At room temperature, Cs<sub>3</sub>Sc<sub>4</sub>Ga<sub>3</sub>Te<sub>12</sub> has an ML-estimated thermal conductivity of 0.364 W m⁻¹ K⁻¹. At room temperature, Rb0.7Ag0.3CdZrF7 has an ML-estimated band gap of 5.13 eV. At room temperature, Y<sub>11</sub>Ge<sub>10</sub> has an ML-estimated formation enthalpy of -0.97 eV/atom. At room temperature, Cr<sub>0.2</sub>Pd<sub>0.8</sub>Si<sub>2</sub> has an ML-estimated bulk modulus B of 144 GPa. At room temperature, IrSi0.8B0.2 (Pnma) has an ML-estimated work function φ of 5.34 electron-volts. At room temperature, NbCuAg2Te4 has an ML-estimated band gap of 1.25 eV. At room temperature, CsRh<sub>2</sub>Ge<sub>2</sub> (I4/mmm, no. 139) has an ML-estimated elastic constant C33 of 30 gigapascals. At room temperature, Nd<sub>2</sub>SrGd<sub>2</sub>O<sub>7</sub> has an ML-estimated polycrystalline shear modulus of 63 GPa. At room temperature, Na2Cd3Si2S8 has an ML-estimated band gap of 3.22 eV. At room temperature, Na<sub>2</sub>Cu<sub>2</sub>TeO<sub>1.5</sub>S<sub>4.5</sub> (C2/m, no. 12) has an ML-estimated band gap of 1.43 eV. At room temperature, K2Sn2Rh3O12 has an ML-estimated refractive index n of 2.3. At room temperature, Ba<sub>2</sub>Cd<sub>7</sub>As<sub>6</sub> has an ML-estimated formation enthalpy of -0.49 eV/atom.